Neural-network predictions:

With ML-DFT-r2SCAN, we obtain for a-Fe50Ge31Ni19 (remark: a learned potential made the glass) a density of 8.0 g/cm³.

With ML-r2SCAN+rVV10, we obtain for amorphous Sb49Te35Se16 (remark: a learned potential made the glass) a density of 5.8 g/cm³.

Calculations on amorphous Ta65Zr28N7 with ML-DFT-r2SCAN (remark: a learned potential made the glass) yield a density of 12.7 g/cm³.

With ML-r2SCAN+rVV10, we obtain for amorphous Bi86Te14 oxide (remark: a learned potential made the glass) a density of 8.0 g/cm³.

With ML-DFT-r2SCAN, we obtain for a-Ni62P15Mg14Zr9 (remark: a learned potential made the glass) a density of 6.9 g/cm³.

With ML-r2SCAN+rVV10, we obtain for melt-quenched amorphous TiO2-ZrO2-SiO2-Ta2O5 (molar ratio 39.1:32.6:19.6:8.7) (remark: a learned potential made the glass) a density of 4.8 g/cm³.

With ML-r2SCAN+rVV10, we obtain for amorphous Mg51Al25Zr24 oxide (remark: a learned potential made the glass) a density of 3.8 g/cm³.

Calculations on melt-quenched amorphous Hf0.97Nb0.03O1.59N0.28 with ML-r2SCAN+rVV10 (remark: a learned potential made the glass) yield a density of 9.6 g/cm³.